## Cu2ZnGeTeS3 (space group Cm)
ML-HSE06 results
electronic permittivity: 7.8

## NaMnP (space group P4/nmm, #129)
ML-HSE06 results
electronic permittivity: 7.4

## Si7O11N2 (space group P1, #1)
ML-r2SCAN results
electronic permittivity: 2.4

## Cs4CdSbAs (space group P1, #1)
ML-r2SCAN results
electronic permittivity by r2SCAN: 5.4

## MgTiNi2Sb2 (space group I-42d)
ML-HSE06 results
electronic permittivity: 19

## SrCd6Ga3As5S10 (space group P1, #1)
ML-HSE06 results
electronic permittivity: 6.8

## TbCuS2 (space group R-3m, #166)
ML-HSE06 results
electronic permittivity: 5.4

## Eu2BN2Br (space group R-3m)
ML-r2SCAN results
electronic permittivity by r2SCAN: 4.6